Estimates from a network trained on simulations for materials that may not exist (not calculations)

1. RbTl2GeI2Cl3 (001) (Pnma, orthorhombic): ML-r²SCAN+rVV10 surface energy per unit area 0.22 J m-2
2. Ca3SnSe4 (Pm-3m), (210) surface: ML-r²SCAN surface energy per unit area 0.55 J m-2